Estimates, from a fitted model

# ML-estimated thermal conductivity κ [W/(cm K)]
MnIO3, 0.018
ZrCoPd, 0.13
LiV₂Cu₅ClO₁₀, 0.020
FeSb₂Cu, 0.13
AsC, 0.70
Si₀.₉₈Sn₀.₀₂, 0.45
KFe₂Se₂.₂₅S₀.₇₅, 0.021
Mg₃Si₃In₂O₁₂, 0.042